Surrogate-model predictions

One Fe atom in an interstitial position directly beside S at a site normally held by Si in diamond cubic Si (space group Fd-3m) was studied in ML-HSE06, where its pair binding energy (S_Si(0) + Fe_i(0) → S_Si–Fe_i(0)) equals 0.96 eV.
Within ML-HSE06, a nearest-neighbor pair of gallium replacing a silicon atom and a fluorine atom occupying a silicon site in 4H-SiC is found to have a binding energy of the pair in charge state -1 of 0.43 eV.
Within ML-predicted HSE06, a nearest-neighbor pair of a Sb_Ga substitution and phosphorus on the gallium site in zinc-blende GaAs (space group F-43m) is found to have a binding energy in the neutral charge state of 0.45 eV.
The first-neighbour pair formed by interstitial K and a single Mo vacancy in 2H-MoS2 (space group P63/mmc) was studied in ML-HSE06, where its binding energy associated with v_Mo(-3) + K_i(+1) → v_Mo–K_i(-2) equals 1.95 eV.
One Na atom in place of a host Zr atom and Y on the Hf sublattice side by side in Hf0.5Zr0.5O2 in hafnia's polar orthorhombic form, with Hf and Zr in alternate (001) planes was studied in surrogate HSE06, where its binding energy, neutral complex from neutral partners equals 0.83 eV.
Within surrogate HSE06, the nearest-neighbour pair of an interstitial Li atom and H on the Ge sublattice in germanium is found to have a neutral complex dissociation energy of 1.77 eV.
The Li interstitial with W on the Ga sublattice as its nearest neighbour in wurtzite GaN (space group P63mc) was studied in surrogate HSE06, where its complex binding energy for total charge +2 equals -0.28 eV.
A complex of C replacing a Hf atom and F on the O site in polar orthorhombic HfO2 was studied in ML-HSE06, where its energy lowering upon pairing, C_Hf(+1) + F_O(+1) → C_Hf–F_O(+2) equals 0.69 eV.
Within surrogate HSE06, As in place of one In atom next to Re at an In site in bixbyite In2O3 is found to have a binding energy with pair and constituents neutral of 0.58 eV.
The S_O-Cu_i pair in MgO (space group Fm-3m) was studied in ML-predicted HSE06, where its binding energy with the Fermi level at the conduction band's bottom equals 0.71 eV.
A nearest-neighbor pair of Zr in place of one Al atom and Sr substituting for Al in α-Al2O3 was studied in ML-predicted HSE06, where its binding energy of the neutral pair equals 5.77 eV.
Within surrogate HSE06, interstitial F beside a F_i interstitial in wurtzite ZnO is found to have a stabilization energy of the pair in F_i(-1) + F_i(0) → F_i–F_i(-1) of 0.88 eV.